- MoSi2(110)–ML SnSe2 interface: ML-r2SCAN+rVV10 unrelaxed work of separation W_sep 2.28 J m⁻²
- monolayer GaSe on Cu3Au(111): ML-r2SCAN+rVV10 unrelaxed work of separation W_sep 0.56 J m⁻²
- In(101)–ML WSi2N4 interface: ML-r2SCAN+rVV10 unrelaxed work of separation W_sep 0.32 J m⁻²
- ZrC(100)–ML InSe interface: ML-r2SCAN+rVV10 unrelaxed work of separation W_sep 0.48 J m⁻²
- VTe2–ML SnO interface: ML-r2SCAN+rVV10 unrelaxed work of separation W_sep 0.23 J m⁻²
- RhTe2–ML WS2 interface: ML-r2SCAN+rVV10 unrelaxed work of separation W_sep 0.30 J m⁻²
- Nb2CS2–ML WSe2 interface: ML-r2SCAN+rVV10 unrelaxed work of separation W_sep 0.36 J m⁻²
- Ni(111)–ML ZrS2 interface: ML-r2SCAN+rVV10 unrelaxed work of separation W_sep 1.60 J m⁻²
- Pt(110)–ML arsenene interface: ML-r2SCAN+rVV10 unrelaxed work of separation W_sep 2.74 J m⁻²
- Ni(100)–ML SnSe interface: ML-r2SCAN+rVV10 unrelaxed work of separation W_sep 2.90 J m⁻²
- monolayer WSSe (Se side down) on Sn(100): ML-r2SCAN+rVV10 unrelaxed work of separation W_sep 0.39 J m⁻²
- Co(0001)–ML PtSe2 interface: ML-r2SCAN+rVV10 unrelaxed work of separation W_sep 1.48 J m⁻²
- TaN(110)–ML Bi2Se3 interface: ML-r2SCAN+rVV10 unrelaxed work of separation W_sep 4.51 J m⁻²
- Sb(01-12)–ML ZrS2 interface: ML-r2SCAN+rVV10 unrelaxed work of separation W_sep 0.37 J m⁻²
- NiSi2(111)–ML MoSi2N4 interface: ML-r2SCAN+rVV10 unrelaxed work of separation W_sep 0.31 J m⁻²
- NbS2–ML MoSi2N4 interface: ML-r2SCAN+rVV10 unrelaxed work of separation W_sep 0.32 J m⁻²